Cu₅Ge (space group Cm, #8) | ML-r²SCAN | interband imaginary permittivity ε″ at 2 eV: 16
La₃Al₂In₂Pd₂₀ (space group P3m1, #156) | ML-r²SCAN | interband imaginary permittivity ε″ at 2 eV: 24
Y₃Co₂In₃ (space group P6̄2m, #189) | ML-r²SCAN | interband imaginary permittivity ε″ at 2 eV: 18
Ba₂La₃Sc₂Ge₅Pt (space group P6/mmm, #191) | ML-r²SCAN | interband imaginary permittivity ε″ at 2 eV: 17
ScNbZn₁₁CoPt₂ (space group P2/m, #10) | ML-r²SCAN | interband imaginary permittivity ε″ at 2 eV: 23
PbNb₁₂Se₁₆ (space group P1̄, #2) | ML-r²SCAN+rVV10 | interband imaginary permittivity ε″ at 2 eV: 14
La2W2Si2C (space group C2/m) | ML-r²SCAN | interband imaginary permittivity ε″ at 2 eV: 18
Mg₅Co₂Ga₅ (space group C2/m, #12) | ML-r²SCAN | interband imaginary permittivity ε″ at 2 eV: 25
Mg₃NiPd₉Pt₁₂Au₃ (space group C2, #5) | ML-r²SCAN | interband imaginary permittivity ε″ at 2 eV: 20
CuAuSnSe₃ (space group P2₁/m, #11) | ML-r²SCAN | interband imaginary permittivity ε″ at 2 eV: 11
CaY2Au2 (space group P4/mbm) | ML-r²SCAN | interband imaginary permittivity ε″ at 2 eV: 11
Ta₃Nb₂V (space group C2/m, #12) | ML-r²SCAN | interband imaginary permittivity ε″ at 2 eV: 17
Tc₂Be₁₇ (space group R3̄m, #166) | ML-r²SCAN | interband imaginary permittivity ε″ at 2 eV: 18
SrRhZn₄ (space group Pmma, #51) | ML-r²SCAN | interband imaginary permittivity ε″ at 2 eV: 13
Rh₂CuSi (space group P4/mmm, #123) | ML-r²SCAN | interband imaginary permittivity ε″ at 2 eV: 19
Sc₃Rh₂B₃ (space group Cmcm, #63) | ML-r²SCAN | interband imaginary permittivity ε″ at 2 eV: 17
CaMg₂Mn₂ (space group P4/mbm, #127) | ML-r²SCAN | interband imaginary permittivity ε″ at 2 eV: 14
ScSr₂Ge₃ (space group Fmmm, #69) | ML-r²SCAN | interband imaginary permittivity ε″ at 2 eV: 12
Sr3Ru2Sb3 (space group Cmcm) | ML-r²SCAN | interband imaginary permittivity ε″ at 2 eV: 11
TiPd₇Pb₂ (space group I4/mmm, #139) | ML-r²SCAN | interband imaginary permittivity ε″ at 2 eV: 34
Ti₂Ru₃Si (space group Cmmm, #65) | ML-r²SCAN | interband imaginary permittivity ε″ at 2 eV: 29
Ca₅YSb₆Pt₂ (space group Fmmm, #69) | ML-r²SCAN+rVV10 | interband imaginary permittivity ε″ at 2 eV: 13
Sc₂CBi (space group R3̄m, #166) | ML-r²SCAN | interband imaginary permittivity ε″ at 2 eV: 16
Ca6CrCo (space group I4/mmm) | ML-r²SCAN | interband imaginary permittivity ε″ at 2 eV: 7
La₆Bi₅S (space group C2/m, #12) | ML-r²SCAN+rVV10 | interband imaginary permittivity ε″ at 2 eV: 10
Sn₆GeSe₅ (space group C2/m, #12) | ML-r²SCAN+rVV10 | interband imaginary permittivity ε″ at 2 eV: 44
Ti3Ge3Bi2Sb2Te14 (space group R-3m) | ML-r²SCAN+rVV10 | interband imaginary permittivity ε″ at 2 eV: 22
La₈InCo₂Ag (space group C2/c, #15) | ML-r²SCAN | interband imaginary permittivity ε″ at 2 eV: 21
Y₂Pd₄Ge₃Mo (space group P4̄m2, #115) | ML-r²SCAN | interband imaginary permittivity ε″ at 2 eV: 17
ZrAu₂Al₂ (space group P3̄m1, #164) | ML-r²SCAN | interband imaginary permittivity ε″ at 2 eV: 19
Cu₂CaAsSe₄ (space group I4̄2m, #121) | ML-r²SCAN | interband imaginary permittivity ε″ at 2 eV: 7
Si₃In₈Zn₃ (space group Immm, #71) | ML-r²SCAN | interband imaginary permittivity ε″ at 2 eV: 27